Rough figures, taken from calculations and perturbed at random

Crystal & Case & Functional & 3D migration energy barrier E$_m$ [eV] \\
\hline
gallium monophosphide & diffusion of phosphorus-site nitrogen via phosphorus vacancies, 1- charge state & approximate r2SCAN & 2.58 \\